an ML model of a learned potential gives amorphous As24Al11S65 a density of 2.69 g/cm³.
ML-r2SCAN+rVV10 with HSE06 band edges predicts that the Pd(110)/ML Sb2Te3 contact (remark: this method failed a lab check) has an electron barrier of 0.07 eV.
ML-r2SCAN+rVV10 with HSE06 band edges gives Al(111)/K2PtS2(001) (remark: this method failed a lab check) an electron barrier of 1.89 eV.
ML-r2SCAN+rVV10, from the Fermi surface gives tetragonal ThPbSb (P4/nmm) a mean plasma frequency of 4.19 eV.
ML-r2SCAN predicts that a film of crystalline MoTaN2 on a-Al2O3, with 7 interfacial O atoms per nm² (remark: a learned potential made the glass; this method failed a lab check) has an effective work function of 5.63 eV.
an ML model of the study of adsorption in HSE06+D4 (starting from r2SCAN's structures) predicts that tetragonal MgZnSi2P4 (110) (I-4) has an adsorption energy of OH by HSE06+D4 of -0.67 eV.
ML-r2SCAN+rVV10 predicts that monoclinic Zr(CO3)(OH)2 (P21) has an electron effective mass of 3.5 electron masses.
ML-r2SCAN+rVV10 predicts that bilayer SbAsO4 (remark: this method failed a lab check) has a work of separation of 0.436 J/m².
ML-r2SCAN predicts that amorphous Ge7Sc13Te80 (remark: a learned potential made the glass) has a static dielectric constant of 30.1.
ML-r2SCAN+rVV10 predicts that amorphous Zn0.44In0.42Sn0.14O1.35 (remark: a learned potential made the glass) has a Young's modulus of 106 GPa.
ML-r2SCAN+rVV10 gives Na(110) grown on CuGaS2(101), fit 2 (remark: this method failed a lab check) a work of separation of 1.10 J/m².
ML-HSE06 with spin–orbit coupling gives the Ge0.3125Si0.6875–Ge0.78125Si0.21875 heterointerface, (001) orientation, at the in-plane lattice constant of Si (remark: this method failed a lab check) an electron barrier from the first layer into the second of 0.19 eV.
ML-r2SCAN+rVV10 predicts that monoclinic S14H12ClY3O2 (P21) has an estimated band gap of 2.92 eV.
ML-r2SCAN+rVV10 with HSE06 band edges gives a film of Tl(0001) on TiO2-ended BaTiO3(001) an electron barrier of -0.03 eV.
ML-r2SCAN predicts that trigonal NaMg4In2P2N11 (P-3m1) has a mean lattice thermal conductivity with one isotope of each element at 300 K by the Boltzmann equation in r2SCAN of 12.7 W/(m K).
ML-r2SCAN+rVV10 with HSE06 band edges gives monolayer GaSe on AuAl2(111) (remark: this method failed a lab check) an electron barrier of 0.74 eV.
ML-HSE06 predicts that amorphous SiO2-Ta2O5-MgO-TiO2 (11.7 mol% Ta2O5, 8.9 mol% MgO and 5.6 mol% TiO2, balance SiO2) (remark: a learned potential made the glass) has an estimated gap with tail states of 4.76 eV.
ML-DD-RSH-CAM gives a native S interstitial (S_{i}) in monoclinic BiSc3S6 (P21/m) (remark: further charges may be stable) a transition level above valence band (+1/0) of 0.60 eV.
ML-HSE06 with spin–orbit coupling gives the In0.0625Al0.5Ga0.4375As–GaP0.8125As0.1875 heterointerface, (001) orientation, at the in-plane lattice constant of GaAs (remark: this method failed a lab check) a hole barrier from the first layer into the second of -0.04 eV.
ML-r2SCAN predicts that a neutral vacancy on the Si sublattice (VSi) in tetragonal Na5Tb4Si4O16F (I-4) (Si-rich conditions) has a formation energy of 13.28 eV.
ML-r2SCAN+rVV10 with HSE06 band edges predicts that a film of Sn(100) on AlF3(11−20) has an electron barrier of 1.35 eV.
ML-r2SCAN predicts that monoclinic VW3Mo6 (P21/m) has a plasma frequency of 6.64 eV.
ML-r2SCAN predicts that cubic In6GaBiP4 (P-43m) has a formation energy of -0.16 eV per atom.
ML-r2SCAN+D3 predicts that amorphous As24Ge5Te60Se11 (remark: a learned potential made the glass) has an estimated gap without tail states of 1.04 eV.